According to ML-r2SCAN+rVV10, melt-quenched amorphous (SiO2)0.83(Al2O3)0.099(P2O5)0.07 (remark: a learned potential made the glass) has a gravimetric density of 2.29 g cm⁻³. At the ML-r2SCAN+rVV10 level, melt-quenched amorphous (SiO2)0.726(La2O3)0.166(P2O5)0.108 (remark: a learned potential made the glass) shows a gravimetric density of 3.50 g cm⁻³. According to ML-r2SCAN+rVV10, amorphous Si64Ta36 oxide (remark: a learned potential made the glass) has a gravimetric density of 4.17 g cm⁻³. At the ML-r2SCAN+rVV10 level, melt-quenched amorphous (SiO2)0.731(SnO2)0.194(In2O3)0.075 (remark: a learned potential made the glass) shows a gravimetric density of 3.48 g cm⁻³. According to ML-r2SCAN+rVV10, melt-quenched amorphous Hf0.55Al0.25Ta0.2O0.79N0.79 (remark: a learned potential made the glass) has a gravimetric density of 8.64 g cm⁻³. According to ML-r2SCAN+rVV10, melt-quenched amorphous Hf0.46Al0.33Si0.21O0.73N0.73 (remark: a learned potential made the glass) has a gravimetric density of 6.71 g cm⁻³. At the ML-r2SCAN+rVV10 level, melt-quenched amorphous (Ga2O3)0.297(SnO2)0.551(Y2O3)0.152 (remark: a learned potential made the glass) shows a gravimetric density of 5.85 g cm⁻³. At the ML-r2SCAN+rVV10 level, amorphous La62In14Ge13Al11 oxide (remark: a learned potential made the glass) shows a gravimetric density of 5.87 g cm⁻³. According to ML-r2SCAN+rVV10, melt-quenched amorphous Li18As35Te47 (at.%) (remark: a learned potential made the glass) has a gravimetric density of 5.12 g cm⁻³. According to ML-r2SCAN+rVV10, amorphous Si80Ti20 oxynitride with 39% N (remark: a learned potential made the glass) has a gravimetric density of 2.87 g cm⁻³. At the ML-r2SCAN+rVV10 level, melt-quenched amorphous Si9As16Te64Se11 (at.%) (remark: a learned potential made the glass) shows a gravimetric density of 5.10 g cm⁻³. According to ML-r2SCAN+rVV10, amorphous Bi64Ta36 oxide (remark: a learned potential made the glass) has a gravimetric density of 8.45 g cm⁻³.